Surrogate-model predictions for known or invented materials (not first-principles results):

We ran ML-r²SCAN on AlRu on amorphous SiO2 (remark: a learned potential made the glass) and found that its unrelaxed work of separation is 0.94 J/m².

We ran ML-r²SCAN on crystalline NbTa on top of a-ZrO2 (remark: a learned potential made the glass) and found that its unrelaxed work of separation is 3.52 J/m².

We ran ML-r²SCAN on Cu3Sb on amorphous ZrO2 (remark: a learned potential made the glass) and found that its unrelaxed work of separation is 0.40 J/m².

When crystalline W3V on top of a-Al2O3, with 2 interfacial O atoms per nm² is calculated with ML-r²SCAN (remark: a learned potential made the glass), the unrelaxed work of separation is 2.19 J/m².